Output of a DFT surrogate.

According to ML-DFT-r2SCAN, GaLa2Ni3Si4 in P-4m2 has a compression modulus of 124 GPa.
According to ML-DFT-r2SCAN, Y3Cr2SbAs4 in I4mm has a room-temperature resistivity of 47 μΩ-cm.
At the ML model of a learned potential level, a-Sr0.46Si0.37Sc0.17O1.45 shows a volumetric mass density of 3.70 g/cm^3.
At the ML-DFT-r2SCAN level, Ga7Si4Te4Tl(011) surface in P222 shows an E_vac − E_VBM of 4.86 eV.
At the ML-r2SCAN with HSE06 band edges level, silicon (001) with a niobium monoxide overlayer, with B segregated at the interface (remark: this method failed a lab check) shows an n-type Schottky barrier of 0.52 eV.
According to ML-DFT-r2SCAN, amorphous Fe73B22Y5 (remark: a learned potential made the glass) has a formation energy per atom of 0.02 eV atom⁻¹.
At the ML-DFT-HSE06 level, AuI5O15Rb2 in P1 shows an estimated band gap of 3.53 eV.
At the ML-r2SCAN+D3 level, a-Ge0.52Se0.48 (remark: a learned potential made the glass) shows a formation energy per atom of -0.11 eV atom⁻¹.
At the ML-DFT-r2SCAN level, F5K2NaOTi in I4mm shows an E_f of -3.32 eV atom⁻¹.
At the ML model of a dielectric-dependent hybrid + spin-orbit coupling level, BaSnO3/KTa0.25Nb0.75O3 on BaSn0.5Ti0.5O3(001) (remark: this method failed a lab check) shows a valence band discontinuity ΔEv (positive if higher in BaSnO3) of -0.59 eV.
According to ML-DFT-r2SCAN, Ca2Si3Te4Ti in P-4m2 has a plasma frequency of 2.45 eV.
According to ML-r2SCAN+rVV10, La2Se4Sr in Fd-3m has a compression modulus of 44.7 GPa.